Surrogate-model predictions

Calculations on the Si–vacancy pair moving on the O sublattice in polar orthorhombic hafnium dioxide (net charge 0) with estimated r2SCAN meta-GGA yield a migration barrier of 2.36 eV.